Surrogate-model predictions

{"compound": "3C-SiC", "system": "chlorine-potassium pair (Cl(C)–K(Si))", "method": "ML-predicted HSE06", "remark": "shallow levels aren't counted", "transition level above valence band (+1/0) [eV]": 1.38}
{"compound": "sapphire (Al2O3)", "system": "titanium-chromium pair (Ti(Al)–Cr(i))", "method": "estimated HSE06", "binding energy (positive if they attract) (Fermi level at the conduction band's bottom) [eV]": 0.65}
{"compound": "wurtzite GaN", "space_group": "P63mc", "system": "Hf on Ga's site next to Sn on Ga's site", "method": "estimated HSE06", "binding energy (positive if they attract) (between neutral defects) [eV]": -0.31}
{"compound": "monoclinic ZrO2", "space_group": "#14", "system": "copper-germanium pair (Cu(Zr)–Ge(Zr))", "method": "estimated HSE06", "binding energy (positive if they attract) (Cu_Zr(-2) + Ge_Zr(0) → Cu_Zr–Ge_Zr(-2)) [eV]": 0.52}
{"compound": "cubic In2O3", "system": "chlorine-hydrogen pair (Cl(O)–H(i))", "method": "estimated HSE06", "binding energy (positive if they attract) (Cl_O(+1) + H_i(+1) → Cl_O–H_i(+2)) [eV]": -0.31}
{"compound": "2H-MoS2", "space_group": "#194", "system": "bromine-selenium pair (Br(S)–Se(S))", "method": "ML-estimated HSE06", "binding energy (positive if they attract) (Br_S(+1) + Se_S(0) → Br_S–Se_S(+1)) [eV]": -0.05}
{"compound": "monoclinic HfO2", "system": "vacancy-manganese pair (V(Hf)–Mn(i))", "method": "estimated HSE06", "remark": "shallow levels aren't counted", "transition level above valence band (-2/-3) [eV]": 4}
{"compound": "BAs", "space_group": "#216", "system": "migration of the nickel interstitial, zinc-blende, q = +2", "method": "ML-predicted r2SCAN", "migration barrier [eV]": 1.61}
{"compound": "SiO2", "space_group": "#154", "system": "migration of the nitrogen interstitial, α-quartz, q = +3", "method": "ML-predicted HSE06", "migration barrier [eV]": 1.25}
{"compound": "diamond (C)", "system": "lanthanum-oxygen pair (La(C)–O(C))", "method": "ML-estimated HSE06", "remark": "shallow levels aren't counted", "transition level above valence band (+2/+1) [eV]": 0.38}
{"compound": "WSe2", "space_group": "P63/mmc", "system": "Re migration by the interstitial mechanism, bulk 2H, charge 0", "method": "ML-estimated r2SCAN", "migration barrier [eV]": 1.39}
{"compound": "hexagonal La2O3", "space_group": "#164", "system": "gallium-lithium pair (Ga(La)–Li(La))", "method": "ML-estimated HSE06", "remark": "shallow levels aren't counted", "transition level above valence band (+1/0) [eV]": 0.63}
{"compound": "InGaZnO4", "space_group": "#10", "system": "boron-silicon pair (B(Ga)–Si(In)), ordered alloy", "method": "estimated HSE06", "binding energy (positive if they attract) (B_Ga(0) + Si_In(+1) → B_Ga–Si_In(+1)) [eV]": 0.17}
{"compound": "BeO", "space_group": "#186", "system": "diffusion of the Cl(O)-V(O) complex, wurtzite, q = +1", "method": "ML-estimated r2SCAN", "migration barrier [eV]": 5.1}
{"compound": "HfZrO4", "space_group": "#7", "system": "sodium-yttrium pair (Na(Zr)–Y(Zr)), ordered alloy", "method": "ML-estimated HSE06", "remark": "shallow levels aren't counted", "transition level above valence band (-1/-2) [eV]": 1.26}
{"compound": "SnO2", "space_group": "#136", "system": "migration of the chromium interstitial, rutile, q = +4", "method": "ML-r2SCAN", "migration barrier [eV]": 1.24}